Estimated by a model fitted to DFT

HfO2 [Pca21], Mn on Hf's site next to Ti on Hf's site | ML-HSE (remark: shallow levels aren't counted) | transition level above valence band (+3/+2): 0.61 eV
sapphire (aluminum oxide), Na_Al–C_Al center | ML-HSE (remark: shallow levels aren't counted) | transition level above valence band (-1/-2): 5.72 eV
4H-silicon carbide, Mg_Si–F_C center | ML-predicted HSE (remark: shallow levels aren't counted) | transition level below conduction band (+1/0): 1.31 eV